Machine-learning estimates, not calculations

Pm-3m LaPd3(100) on R-3m Bi(01-12)
functional: ML-predicted r2SCAN+rVV10
W_sep: 2.2 J/m²

IrGe4(10-11) [P3121] covered by YB6(110) [Pm-3m]
functional: ML-predicted r2SCAN+rVV10
W_sep: 1.7 J/m²

Ni(111) [Fm-3m] covered by C(0001) [P63/mmc]
functional: ML-predicted r2SCAN+rVV10
W_sep: 0.7 J/m²

Pm-3m ZrRu(110) on P-4m2 InGaAs2(112) [zincblende (110)]
functional: ML-predicted r2SCAN+rVV10
remark: this method failed a lab check: work of separation
W_sep: 2.6 J/m²

Ga2O3(01-12) [R-3c] covered by SiGe(110) [F-43m]
functional: ML-predicted r2SCAN+rVV10
W_sep: 1.7 J/m²

LaScO3(100) [Pnma] covered by MgAl2O4(110) [Fd-3m]
functional: ML-predicted r2SCAN+rVV10
W_sep: 2.8 J/m²

RbHoS2(10-14) [R-3m] covered by CoGe(100) [C2/m]
functional: ML-predicted r2SCAN+rVV10
remark: this method failed a lab check: work of separation
W_sep: 0.9 J/m²

Nb3Pt(110) [Pm-3n] covered by Nb3Te(100) [Pm-3n]
functional: ML-predicted r2SCAN+rVV10
W_sep: 4.5 J/m²

Nb(110) on SrF2(111) (fluorite structure)
functional: ML-predicted r2SCAN+rVV10
remark: this method failed a lab check: a work of adhesion's change between two substrates
W_sep: 0.6 J/m²

I4/mcm CoSn2(110) on R-3m Ti5Al2C3(0001)
functional: ML-predicted r2SCAN+rVV10
W_sep: 3.5 J/m²

LuRh2(100) [Fd-3m] covered by Mo(111) [Im-3m]
functional: ML-predicted r2SCAN+rVV10
W_sep: 4.4 J/m²

Im-3m Fe(110) on C2/m SrBi2O4(100)
functional: ML-predicted r2SCAN+rVV10
remark: this method failed a lab check: work of separation
W_sep: 0.8 J/m²